Ce12Np4Te12Se3O (#166) / ML-r2SCAN+rVV10 / Im ε_inter at ħω = 2 eV 6.09
Rh2Ir (P-3m1) / ML-DFT-r2SCAN / Im ε_inter at ħω = 2 eV 34.0
HfZn2Ga (#20) / ML-DFT-r2SCAN / Im ε_inter at ħω = 2 eV 20.3
ScVOs2 (#225) / ML-DFT-r2SCAN / Im ε_inter at ħω = 2 eV 42.7
Ti6CuAl5 (#65) / ML-DFT-r2SCAN / Im ε_inter at ħω = 2 eV 19.4
Pd6PtZn (#225) / ML-DFT-r2SCAN / Im ε_inter at ħω = 2 eV 15.9
MgCd3Ge4Ir8 (#65) / ML-DFT-r2SCAN / Im ε_inter at ħω = 2 eV 16.0
Sm4CuGe (C2/m) / ML-DFT-r2SCAN / Im ε_inter at ħω = 2 eV 17.2
Pt3S4 (Fd-3m) / ML-DFT-r2SCAN / Im ε_inter at ħω = 2 eV 20.5
V4InB3 (#194) / ML-DFT-r2SCAN / Im ε_inter at ħω = 2 eV 23.2
ZrP6Al (#65) / ML-DFT-r2SCAN / Im ε_inter at ħω = 2 eV 12.5
VFe4Ni7PdPt4 (P-1) / ML-DFT-r2SCAN / Im ε_inter at ħω = 2 eV 33.6
Mg2Au2Al (#11) / ML-DFT-r2SCAN / Im ε_inter at ħω = 2 eV 15.9
NbAg3In2 (#191) / ML-DFT-r2SCAN / Im ε_inter at ħω = 2 eV 16.8
Ni2NbSn2Sb2 (#166) / ML-DFT-r2SCAN / Im ε_inter at ħω = 2 eV 22.1
Gd2AuAl6Si4 (#166) / ML-DFT-r2SCAN / Im ε_inter at ħω = 2 eV 18.9